Estimated by a model fitted to DFT

A Fe atom occupying an Al lattice site neighboring a Na interstitial (Fe<sub>Al</sub>–Na<sub>i</sub>) in α-alumina was studied in surrogate HSE (remark: shallow levels aren't counted), where its (-1/-2) thermodynamic transition level above the valence band edge equals 8.03 eV.

Within ML-predicted HSE, a Mn interstitial neighboring a Mn interstitial (Mn<sub>i</sub>–Mn<sub>i</sub>) in diamond cubic silicon (Fd-3m) (remark: shallow levels aren't counted) is found to have a (+1/0) thermodynamic transition level above the valence band edge of 0.87 eV.

Within ML-HSE, a S atom occupying a C lattice site neighboring a Cr interstitial (S<sub>C</sub>–Cr<sub>i</sub>) in 4H-silicon carbide (P6<sub>3</sub>mc) (remark: shallow levels aren't counted) is found to have a (+4/+3) thermodynamic transition level above the valence band edge of 0.16 eV.

Within ML-estimated HSE, a Te atom occupying an As lattice site neighboring a Cr interstitial (Te<sub>As</sub>–Cr<sub>i</sub>) in zinc-blende aluminum arsenide (F-43m) (remark: shallow levels aren't counted) is found to have a (+2/+1) thermodynamic transition level above the valence band edge of 0.88 eV.

Al on Si's site next to C on Hf's site in HfSiO4 (I41/amd) was studied in ML-HSE (remark: shallow levels aren't counted), where its (0/-1) thermodynamic transition level above the valence band edge equals 1.25 eV.

An Ag atom occupying a Hf lattice site neighboring an O self-interstitial (Ag<sub>Hf</sub>–O<sub>i</sub>) in monoclinic hafnium oxide was studied in ML-predicted HSE (remark: shallow levels aren't counted), where its (-2/-3) thermodynamic transition level above the valence band edge equals 2.2 eV.

A C atom occupying a N lattice site neighboring a N self-interstitial (C<sub>N</sub>–N<sub>i</sub>) in α-gallium nitride was studied in ML-predicted HSE (remark: shallow levels aren't counted), where its (0/-1) thermodynamic transition level above the valence band edge equals 2.98 eV.

S on N's site next to interstitial Li in wurtzite AlN (P63mc) was studied in surrogate HSE (remark: shallow levels aren't counted), where its (+1/0) thermodynamic transition level above the valence band edge equals 4.73 eV.

Within estimated HSE, a Cu atom occupying a Zr lattice site neighboring a Re atom occupying a Zr lattice site (CuZr–ReZr) in monoclinic zirconia (remark: shallow levels aren't counted) is found to have a (+3/+2) thermodynamic transition level above the valence band edge of 0.43 eV.